Surrogate-model predictions

{"formula": "corundum (alumina)", "case": "silicon substitutional on oxygen paired with an antimony substitutional on aluminum (Si_O–Sb_Al)", "xc": "ML-estimated DFT-HSE06", "remark": "shallow levels aren't counted", "(+4/+2) thermodynamic transition level above the valence band edge [eV]": 2.13}
{"formula": "β-Ga2O3", "sg": "C2/m", "case": "C on O's site next to Mo on Ga's site", "xc": "ML-predicted DFT-HSE06", "remark": "shallow levels aren't counted", "(+5/+4) thermodynamic transition level above the valence band edge [eV]": 1.59}